Learned estimates of DFT results for materials that may not exist (not calculations)

Task: estimate the ML-HSE06 result for monoclinic Ca2 Ga3 Hf1 Ni1 O10 (P21/c).
Answer: optical permittivity ε_opt 3.89

Task: estimate the ML-r2SCAN result for tetragonal ThTiO4 (thorium titanium oxide) (I41/a).
Answer: r2SCAN electronic dielectric constant 4.76